- C9H10N4O2 (P-1): ML-r2SCAN+rVV10 hole effective mass mp* 7.7 mₑ
- a-GaMgON (26.9 at.% Ga, 20.3 at.% Mg, 37.5 at.% O and 15.3 at.% N): ML-DFT (r2SCAN) (remark: a learned potential made the glass) ΔEf -1.92 eV/atom
- Sr3HfO5(010) surface (C2): ML-DFT (r2SCAN) surface energy σ 0.95 J/m2
- CaAgIn (P6_3/mmc): ML-DFT (r2SCAN) intraband plasma frequency 5.36 eV
- interface between Nb3Au2 and AlGaAs2(001): ML-DFT (r2SCAN) interfacial energy σ 0.64 J/m2
- KTmSe2 (R-3m), missing selenium atom, at the defect's most favorable μ limit: ML-r2SCAN+rVV10 with HSE06 band edges (remark: further charges may be stable) formation energy ΔEf with the Fermi level at the center of the bandgap 0.10 eV
- Co2MnTe6 (C2/m): ML-r2SCAN+rVV10 shear modulus of elasticity 17.4 GPa
- LiZnCrF6 (P312): ML-r2SCAN+U hole effective mass mp* 18.2 mₑ
- RaYF5 (C2/c): ML-DFT (r2SCAN) bulk modulus K 76 GPa
- ZnPdGaO4 (C2/m): ML-DFT (r2SCAN) predicted band gap Eg 0.19 eV
- C18H19NO2 (P-1): ML-r2SCAN+rVV10 predicted band gap Eg 3.03 eV
- junction between β-(AlxGa1−x)2O3 (x = 0.375) and β-Al0.25In0.5Ga1.25O3, (001) orientation, at the in-plane lattice constant of β-Ga2O3: an ML model of a dielectric-dependent hybrid + SOC (remark: this method failed a lab check) VBO (β-Al0.75Ga1.25O3 − β-Al0.25In0.5Ga1.25O3) -0.24 eV
- ScAl3 on 4H-SiC(0001): ML-r2SCAN with HSE06 band edges (remark: this method failed a lab check) electron injection barrier 1.07 eV
- ScSi3S6(0001) surface (P6_322): ML-RPBE ΔE_H (RPBE) 1.02 eV
- C6H3Pr3O9K3 (P4mm): ML-r2SCAN+rVV10 shear modulus of elasticity 25.2 GPa
- Y6PS4(013) surface (Cmcm): ML-r2SCAN+rVV10 work function φ 3.00 eV